Rough figures, taken from calculations and perturbed at random

We ran approximate hybrid DFT (HSE06) on the complex formed by C at the O position and N at the O position in α-quartz SiO2 (remark: C_O–N_O(-1) has rearranged away from the named sites; C_O–N_O(-1) may not be converged) and found that its E_bind for (C_O–N_O)^1- formed from C_O^0 + N_O^1- (isolated defects minus complex) is 1.15 eV.